Surrogate-model predictions

ML-estimated HSE06 predicts that a nearest-neighbor pair of B substituting for Zr and a B_Hf substitution in Hf0.5Zr0.5O2 in hafnia's polar orthorhombic form, with Hf and Zr in alternate (001) planes has a reaction energy gain for B_Hf(0) + B_Zr(0) → B_Hf–B_Zr(0) of 1.27 eV.
ML-r2SCAN predicts that diffusing Hf interstitials in the +3 charge state in SnO2 (P42/mnm) (rutile) has a migration barrier of 1.17 eV.
ML-estimated HSE06 gives the F-on-As substitution with As on the Ga sublattice as its nearest neighbour in cubic GaAs a binding energy (positive if they attract) (Fermi level at the valence band's top) of 0.28 eV.
ML-predicted HSE06 gives mobile interstitial Br in charge state -1 in BAs (zinc-blende) a migration barrier of 1.61 eV.
surrogate HSE06 gives carbon at an oxygen site next to an extra, interstitial copper atom in polar orthorhombic HfO2 a complex binding energy, C_O(+2) + Cu_i(+1) → C_O–Cu_i(+3) of 0.56 eV.
surrogate HSE06 predicts that a single S atom replacing Si in the first coordination shell of B occupying one C site in 4H-SiC has a charge-neutral pair binding energy of 3.31 eV.
ML-HSE06 gives the As_In-Cd_In complex in zinc-blende InP (F-43m) a neutral-state association energy of 1.28 eV.
ML-HSE06 gives Ta on the Ga site paired with a H_i interstitial in beta-Ga2O3 (C2/m) a pair binding energy at total charge +3 of -0.69 eV.
ML-HSE06 gives F on the S site next to a missing S atom in bulk 2H-WS2 a binding energy at E_F = mid-gap of 0.28 eV.
estimated HSE06 predicts that a calcium atom occupying a scandium site paired with a hydrogen atom at an interstitial site in C-type Sc2O3 (remark: shallow levels aren't counted) has a transition level above valence band (+1/0) of 0.41 eV.
ML-r2SCAN predicts that interstitial I with charge +1 in orthorhombic Si2N2O has a migration barrier of 0.75 eV.
estimated HSE06 predicts that the nearest-neighbour pair of S substituting for O and Zr occupying one In site in bixbyite In2O3 has a binding energy (positive if they attract) (S_O(0) + Zr_In(+1) → S_O–Zr_In(+1)) of -0.25 eV.